These calculated values have been blurred a little, so none is exact.

Our approximate HSE06 estimate of the binding energy (positive if they attract) (between neutral defects) for a substitutional F impurity at the O site adjacent to a substitutional Nb impurity at the Hf site in baddeleyite-type hafnium dioxide is about 1.38 eV.
Approximate r²SCAN puts the conduction band offset (Ge less Si) for the interface of Ge on Si(111) at 0.30 eV.
For Ga on Sb's site next to a vacancy of Sb in zinc-blende GaSb (F-43m) (remark: Ga_Sb–v_Sb(-3) can rearrange into a lower defect; the host may rearrange around Ga_Sb–v_Sb(-3); Ga_Sb–v_Sb can rearrange into a lower defect), the transition level below conduction band (-1/-3) expected from approximate HSE06 is 0.3 eV.
System: F-43m ZnS(100) on Cmc21 K2Se3(010); functional: approximate r²SCAN+rVV10; work of separation: 0.98 J/m².
The metastable transition level below conduction band (+6/+5) for a substitutional Mo impurity at the In site adjacent to a substitutional N impurity at the O site in cubic indium sesquioxide, according to approximate HSE06, is 2.33 eV.
Entry for I-4 Ti3Ge(110) on F-43m SiC(110) (remark: this method failed a lab check: a barrier's change between two metals on one substrate): approximate r²SCAN+rVV10 with HSE06 band edges electron barrier = about 0.5 eV.
The shift of the electron barrier for sample 26 of the contact of amorphous Ti0.50Si0.50 on silicon with Si replaced by B at plane 5, site 1 (4 Si neighbours), according to approximate r²SCAN (VASP, relaxed), is about 0.79 eV.
The lowest energy found relative to the nearest pair (charge +3, 5.08 Å apart) for a substitutional Al impurity at the In site adjacent to a substitutional W impurity at the In site in bixbyite indium sesquioxide (Ia-3), according to approximate r²SCAN, is about 0.5 eV.
